Please note that all values here are machine-learned estimates of the indicated method's results, not actual calculations or measurements. Some random noise has been added.

Within the ML-predicted HSE06 approximation, the binding energy (positive if they attract) (between neutral defects) for a nearest-neighbor Oᵢ–Ta(Si) pair in 4H-SiC takes the value about 2.7 eV.
Turning to a Ca–Fe defect pair (Ca_Ge–Fe_Si) in zinc-blende SiGe (chemically ordered alloy), the ML-predicted HSE06 pair binding energy for neutral pair from neutral constituents (positive = bound) amounts to about 1.6 eV.
The binding energy Eb (positive if bound) for neutral defects for Mn on Y's site next to interstitial Cl in C-type Y2O3, according to ML-predicted HSE06, is 2.22 eV.
Method: ML-predicted HSE06; property: complex binding energy for neutral pair from neutral constituents (positive if bound); structure: a chromium–phosphorus defect pair (Cr_Al–P_As) in B3 AlAs; value: about 0.3 eV.
If you need the work of separation (relaxed separated slabs minus the joined interface, per unit area, with the impurity on its preferred side) for the interface between Os(0001) and NiGe(111) containing F at a dose of 1.2e15 cm^-2 (remark: this method has passed no lab check, and failed one on pairs that react), ML-predicted r2SCAN+rVV10 gives 1.3 J/m².
The ML-predicted HSE06 functional places the E_b for neutral pair from neutral constituents (positive if bound) for a defect pair of selenium at a substitutional site and tin at a substitutional site in diamond cubic Si at 0.8 eV.
